Q: What does ML-r²SCAN+rVV10 give for amorphous Ga0.4In0.34Zr0.14Sn0.12O1.63 (remark: a learned potential made the glass)?
A: The gravimetric density is 6.04 g/cm3.

Q: What does ML-r²SCAN+rVV10 give for AgPd2GaTe2 (P-4m2, #115)?
A: The rigidity modulus is 17.4 GPa.

Q: What does ML-r²SCAN+rVV10 give for Cd (10-10)/1L SnSe?
A: The unrelaxed work of adhesion is 0.56 J/m2.

Task: estimate the ML-r2SCAN result for BaLa2ZnO5 (I4/mcm, #140).
Answer: CBM effective mass 1.02 m₀

Task: estimate the ML-r2SCAN result for Ti5Zn5In3Sb3 (C2/m, #12).
Answer: bulk modulus B0 90 GPa

Task: estimate the ML-r2SCAN result for amorphous Co0.42Fe0.27Mo0.12B0.19 (remark: a learned potential made the glass).
Answer: energy of formation 0.07 eV per atom

Q: What does an ML model of the study of adsorption in HSE06+D4 (starting from r²SCAN's structures) give for a (010)-oriented surface of BaLa4Zn2Se9 (P21/c, #14)?
A: The energy of adsorption of sulfur from D4-corrected HSE06 is -0.40 eV.

Task: estimate the ML-r²SCAN+rVV10 result for Y6Si2Se3S (C2/m).
Answer: bulk modulus B0 80 GPa

Q: What does ML-r2SCAN give for ThNiH3 (Cmcm, #63)?
A: The bulk modulus B0 is 126 GPa.

Q: What does ML-r2SCAN give for K in Ni at 550 K?
A: The grain boundary segregation free energy is -2.01 eV.

Q: What does ML-r2SCAN give for MgTi6Zn (I-43m, #217) (remark: without LO-TO splitting)?
A: The highest optical phonon frequency at Γ is 302 1/cm.

Task: estimate the ML-r2SCAN result for BiMoSbO6 (C2, #5).
Answer: mh 2.27 m₀

Task: estimate the ML-r²SCAN, quasi-harmonic to first order result for CaTiN2 (R-3m, #166).
Answer: mean linear thermal expansion coefficient at 300 K from r2SCAN 14.0 ppm/K

Task: estimate the ML-r²SCAN+rVV10 result for Cr6Ag3BiS12 (R3c).
Answer: mh 1.92 m₀

Task: estimate the ML-r²SCAN with HSE06 band edges result for a N-on-La antisite defect in LaMg3N3 (Pnma, #62) (remark: further charges may be stable).
Answer: (+/0) level relative to the valence band maximum 0.84 eV

Task: estimate the ML-r²SCAN with HSE06's shift result for amorphous Ta87Mo13 oxide (remark: a learned potential made the glass; this method failed a lab check).
Answer: predicted optical band gap (Tauc) 4.29 eV